Machine-learning estimates, not calculations

Fm-3m Cu(111) covered by Pa-3 PdSb2(111) by ML-r2SCAN+rVV10 => ideal work of separation (W_sep) 2.25 J/m^2
Pm-3m NdZn(111) covered by Fd-3m YNi2(111) by ML-r2SCAN+rVV10 => ideal work of separation (W_sep) 3.15 J/m^2